Surrogate-model predictions

Q: What does surrogate r²SCAN+rVV10 give for a film of cubic PrCd (100) on rhombohedral YOF (0001) (remark: this method failed a lab check: work of separation)?
A: The ideal work of separation is 0.6 J/m2.

Task: estimate the surrogate r²SCAN+rVV10 result for P-43m Cu3VSe4(110) on Fm-3m CaS(100).
Answer: ideal work of separation 0.7 J/m2

Task: estimate the surrogate r²SCAN+rVV10 result for a film of cubic ScPd₃ (111) on cubic Rb₂Se (111) (remark: this method failed a lab check: work of separation).
Answer: ideal work of separation 0.9 J/m2

Task: estimate the surrogate r²SCAN+rVV10 result for a film of monoclinic Nb₆C₅ (111̄) on hexagonal MoS₂ (0001) (remark: this method failed a lab check: work of separation).
Answer: ideal work of separation 1.4 J/m2

Q: What does surrogate r²SCAN+rVV10 give for a film of tetragonal NbIr (101) on tetragonal Sn (100)?
A: The ideal work of separation is 2.8 J/m2.

Q: What does surrogate r²SCAN+rVV10 give for a film of cubic Au (111) on orthorhombic CoB (001)?
A: The ideal work of separation is 3.1 J/m2.

Q: What does surrogate r²SCAN+rVV10 give for a film of orthorhombic OsSb₂ (010) on monoclinic HgCdO₂ (010)?
A: The ideal work of separation is 0.8 J/m2.

Q: What does surrogate r²SCAN+rVV10 give for a film of cubic Ba₃SnO (100) on cubic ZrRu (110)?
A: The ideal work of separation is 1.9 J/m2.

Task: estimate the surrogate r²SCAN+rVV10 result for Fm-3m Co2FeAl(100) on Pna21 BiInO3(010) (remark: this method failed a lab check: work of separation).
Answer: ideal work of separation 2 J/m2

Task: estimate the surrogate r²SCAN+rVV10 result for Fd-3m C(100) on P4/nmm SnO(001).
Answer: ideal work of separation 2.8 J/m2

Q: What does surrogate r²SCAN+rVV10 give for P-3m1 MgI2(0001) on Fm-3m ZrO2(110)?
A: The ideal work of separation is 0.4 J/m2.

Q: What does surrogate r²SCAN+rVV10 give for a film of monoclinic Ca₃WO₆ (001) on orthorhombic Sb₂Se₃ (100)?
A: The ideal work of separation is 0.6 J/m2.

Task: estimate the surrogate r²SCAN+rVV10 result for a film of cubic LaTe (100) on cubic TaC (100).
Answer: ideal work of separation 1.4 J/m2

Q: What does surrogate r²SCAN+rVV10 give for a film of trigonal Pr₂O₃ (0001) on cubic LiF (100)?
A: The ideal work of separation is 0.6 J/m2.

Task: estimate the surrogate r²SCAN+rVV10 result for the Zr-ended SrZrO₃ (010)–Ba (110) interface (remark: this method failed a lab check: a work of adhesion's change between two substrates).
Answer: ideal work of separation 1.3 J/m2

Task: estimate the surrogate r²SCAN+rVV10 result for a film of hexagonal ZrTe (101̄0) on tetragonal Sn (101).
Answer: ideal work of separation 0.5 J/m2

Q: What does surrogate r²SCAN+rVV10 give for a film of orthorhombic V₂C (110) on cubic ZrMo₂ (100)?
A: The ideal work of separation is 4.8 J/m2.

Task: estimate the surrogate r²SCAN+rVV10 result for a film of cubic Fe (110) on rhombohedral GaF₃ (011̄2) (remark: this method failed a lab check: work of separation).
Answer: ideal work of separation 1 J/m2

Q: What does surrogate r²SCAN+rVV10 give for a film of hexagonal SrAs (101̄0) on cubic GeTe (100)?
A: The ideal work of separation is 1.1 J/m2.

Task: estimate the surrogate r²SCAN+rVV10 result for a film of hexagonal Pd₂Si (101̄0) on cubic Rb₂TeCl₆ (111) (remark: this method failed a lab check: work of separation).
Answer: ideal work of separation 0.5 J/m2

Task: estimate the surrogate r²SCAN+rVV10 result for P42/mnm Ti2N(110) on Imma Ca3GeO(110) (remark: this method failed a lab check: work of separation).
Answer: ideal work of separation 1.5 J/m2

Q: What does surrogate r²SCAN+rVV10 give for a film of trigonal Ge₂Sb₂Te₅ (0001) on tetragonal HfO₂ (100)?
A: The ideal work of separation is 0.5 J/m2.

Task: estimate the surrogate r²SCAN+rVV10 result for the BaWO₄ (101)–Pb (001) interface (remark: this method failed a lab check: a work of adhesion's change between two substrates).
Answer: ideal work of separation 0.3 J/m2

Q: What does surrogate r²SCAN+rVV10 give for a film of cubic HoRh (110) on tetragonal PbTiO₃ (210) (remark: this method failed a lab check: work of separation)?
A: The ideal work of separation is 2.4 J/m2.